Surrogate-model predictions

ML-r²SCAN+rVV10 gives the interface between Cd(0001) and LaPO₄(010) (remark: this method failed a lab check: a work of adhesion's change between two substrates) an ideal work of separation of 0.4 J/m2.
ML-r²SCAN+rVV10 predicts that a tetragonal TiAlN₂(001) [rock salt (100)]/orthorhombic Ir₃Si₄(100) stack has an ideal work of separation of 2.5 J/m2.
ML-r²SCAN+rVV10 predicts that a trigonal TiSe₂(0001)/thortveitite-type In₂Si₂O₇(110) stack (remark: this method failed a lab check: work of separation) has an ideal work of separation of 0.3 J/m2.
ML-r²SCAN+rVV10 predicts that Fm-3m PaAs(100) on P-3m1 SrZn2As2(10-11) (remark: this method failed a lab check: work of separation) has an ideal work of separation of 1.2 J/m2.
ML-r²SCAN+rVV10 predicts that a tetragonal TaP(001)/hexagonal PdTe(10-10) stack has an ideal work of separation of 3.2 J/m2.
ML-r²SCAN+rVV10 gives a bcc Na(110)/orthorhombic Sb₂Se₃(100) stack (remark: this method failed a lab check: work of separation) an ideal work of separation of 0.9 J/m2.
ML-r²SCAN+rVV10 predicts that a hcp Os(10-10)/perovskite CaSnO₃(010) stack (remark: this method failed a lab check: work of separation) has an ideal work of separation of 2.2 J/m2.
ML-r²SCAN+rVV10 gives a rhombohedral MoS₂(0001)/chalcopyrite CuInTe₂(103) stack an ideal work of separation of 0.2 J/m2.
ML-r²SCAN+rVV10 gives I4/mcm Co2B(101) on I41/amd Mo2N(100) an ideal work of separation of 3.9 J/m2.
ML-r²SCAN+rVV10 gives a hexagonal Zr(0001)/SiO₂(100) [P4₁2₁2] stack (remark: this method failed a lab check: work of separation) an ideal work of separation of 3 J/m2.
ML-r²SCAN+rVV10 gives an α-Pt₂Si(101)/cubic GaAs(111)B stack (remark: this method failed a lab check: work of separation) an ideal work of separation of 2.1 J/m2.
ML-r²SCAN+rVV10 predicts that a tetragonal NbAs(103)/hexagonal Ta₂AlC(0001) stack has an ideal work of separation of 3.8 J/m2.
ML-r²SCAN+rVV10 predicts that a fluorite-type NiSi₂(111)/tetragonal SnO(001) stack (remark: this method failed a lab check: work of separation) has an ideal work of separation of 0.5 J/m2.
ML-r²SCAN+rVV10 predicts that the interface between Cu(001) and VB(101) (remark: this method has passed no lab check, and failed one on pairs that react) has an ideal work of separation of 3.5 J/m2.
ML-r²SCAN+rVV10 predicts that an orthorhombic Co₂Si(100)/fcc Pt(110) stack has an ideal work of separation of 4.4 J/m2.
ML-r²SCAN+rVV10 predicts that I4/mmm Pa(110) on Fm-3m Rh2P(111) has an ideal work of separation of 4.1 J/m2.
ML-r²SCAN+rVV10 gives a bcc Cs(100)/delafossite CuCrO₂(01-12) stack (remark: this method failed a lab check: work of separation) an ideal work of separation of 0.8 J/m2.
ML-r²SCAN+rVV10 predicts that the interface between Sb(0001) and Mo₂N(001) (remark: this method has passed no lab check, and failed one on pairs that react) has an ideal work of separation of 1.5 J/m2.
ML-r²SCAN+rVV10 predicts that an orthorhombic MgGeN₂(010)/aragonite-type LaBO₃(100) stack has an ideal work of separation of 1.3 J/m2.
ML-r²SCAN+rVV10 predicts that Fm-3m ZrO2(111) on R-3m B6P(0001) has an ideal work of separation of 2.4 J/m2.
ML-r²SCAN+rVV10 gives Pbcn Mo2C(010) on P-31m CaSb2O6(11-20) (remark: this method failed a lab check: work of separation) an ideal work of separation of 4 J/m2.
ML-r²SCAN+rVV10 predicts that a rhombohedral NaLuS₂(0001)/cubic GaAs(111)A stack has an ideal work of separation of 0.6 J/m2.
ML-r²SCAN+rVV10 predicts that Pnma SrCaSi(100) on Fddd Ag2SO4(001) has an ideal work of separation of 1.7 J/m2.
ML-r²SCAN+rVV10 predicts that a β-Ta₂N(10-10)/cubic TaIr₃(110) stack has an ideal work of separation of 5 J/m2.
ML-r²SCAN+rVV10 predicts that a cubic Fe₄N(111)/hcp Os(0001) stack has an ideal work of separation of 6 J/m2.
ML-r²SCAN+rVV10 gives a perovskite CaSnO₃(001)/rhombohedral NaYS₂(10-14) stack an ideal work of separation of 0.9 J/m2.
ML-r²SCAN+rVV10 predicts that an orthorhombic CuTe(001)/SiC(111)B [F-43m] stack (remark: this method failed a lab check: work of separation) has an ideal work of separation of 0.7 J/m2.
ML-r²SCAN+rVV10 predicts that a hexagonal Al₅C₃N(0001)/trigonal CaMg₂As₂(0001) stack has an ideal work of separation of 0.7 J/m2.
ML-r²SCAN+rVV10 gives a rhombohedral B₆As(0001)/orthorhombic TlI(010) stack an ideal work of separation of 0.9 J/m2.
ML-r²SCAN+rVV10 gives a tetragonal Ta₂Ni(101)/cubic ScPd₃(100) stack an ideal work of separation of 4.3 J/m2.
ML-r²SCAN+rVV10 predicts that I4/mcm CuAl2(101) on Pnnm FeP2(010) (remark: this method failed a lab check: work of separation) has an ideal work of separation of 2.1 J/m2.
ML-r²SCAN+rVV10 gives an orthorhombic Pt₃Ge₂(001)/tetragonal TiAl₃(101) stack an ideal work of separation of 2.9 J/m2.